Values estimated by a neural network for real and hypothetical materials:

Formula, Symmetry, Case, Functional, Remark, "E_f(q = +1, EF = E_VBM) [eV]"
Mg2HfO4, "C2/m, No. 12", "Li interstitial, in the growth regime where the defect forms most readily", ML-r²SCAN with HSE06 band edges, further charges may be stable, -3.73
Ba2Si3O8, P21/c, "N on O's site, in the growth that favours it most", ML-r²SCAN with HSE06 band edges, further charges may be stable, 2.40
Sb2OS2, P-1, "W on Sb's site, in the growth that favours it most", ML-r²SCAN+rVV10 with HSE06 band edges, further charges may be stable, 2.08
Y2ZnS4, "Pnma, No. 62", "P substituting for S, in the growth regime where the defect forms most readily", ML-r²SCAN with HSE06 band edges, further charges may be stable, 1.10
MgSO4, Cmcm, "F on O's site, in the growth that favours it most", ML-r²SCAN with HSE06 band edges, further charges may be stable, -1.54
Sr3Sn4, Fdd2, "Ge on Sn's site, in the growth that favours it most", ML-r²SCAN+rVV10 with HSE06 band edges, further charges may be stable, 0.45
Sr2TaN3, "C2/c, No. 15", "Li substituting for Sr, in the growth regime where the defect forms most readily", ML-r²SCAN with HSE06 band edges, further charges may be stable, 2.27
Ag2CdSnSe3S, "Cm, No. 8", "vanadium substituting for Sn, in the growth regime where the defect forms most readily", ML-r²SCAN+rVV10 with HSE06 band edges, further charges may be stable, 1.04
In3AlAs4, "P-43m, No. 215", "Sn substituting for In, in the growth regime where the defect forms most readily", ML-r²SCAN+rVV10 with HSE06 band edges, further charges may be stable, -0.64
InPS4, "I-4, No. 82", "Mg substituting for In, in the growth regime where the defect forms most readily", ML-r²SCAN with HSE06 band edges, further charges may be stable, 1.02
Ba3AlSb3, "Cmce, No. 64", "Sn substituting for Sb, in the growth regime where the defect forms most readily", ML-r²SCAN+rVV10 with HSE06 band edges, further charges may be stable, 0.88
MgAs4, "P41212, No. 92", "Sn substituting for As, in the growth regime where the defect forms most readily", ML-r²SCAN with HSE06 band edges, further charges may be stable, 1.00
Al2AsP, P-4m2, "interstitial H, in the growth that favours it most", ML-r²SCAN with HSE06 band edges, further charges may be stable, 0.88
CdGeAsP, "I212121, No. 24", "H interstitial, in the growth regime where the defect forms most readily", ML-r²SCAN with HSE06 band edges, further charges may be stable, 0.71
pyrite-type PtAs2, -, "Se substituting for As, in the growth regime where the defect forms most readily", ML-r²SCAN with HSE06 band edges, further charges may be stable, -0.18
CdAl2S4, Fd-3m, "Y on Cd's site, in the growth that favours it most", ML-r²SCAN with HSE06 band edges, further charges may be stable, -0.91